Surrogate-model predictions

Compound & Symmetry & System & Theory & Remark & Result \\
\hline
monoclinic HfO2 & P21/c & Mn on Hf's site next to Ta on Hf's site & ML-HSE & shallow levels aren't counted & (2−/−) level's depth below the conduction band minimum 0.87 eV \\
α-Al$_2$O$_3$ & - & Sc–vacancy defect pair ($\mathrm{Sc_{Al}}$–$\mathrm{Va_{Al}}$) & ML-predicted HSE & shallow levels aren't counted & (3−/2−) level's depth below the conduction band minimum 6.15 eV \\